## P-3m1 SrMg2Bi2(10-11) on P-3m1 Sm2O2Se(01-11)
ML-r2SCAN+rVV10 with HSE06 band edges results
remark: 4f levels left out
valence band lineup (SrMg2Bi2 measured from Sm2O2Se): 2.17 eV

## P63mc BeO(11-20) on I-4 Cu2ZnSnS4(001)
ML-r2SCAN+rVV10 with HSE06 band edges results
valence band lineup (BeO measured from Cu2ZnSnS4): -3.66 eV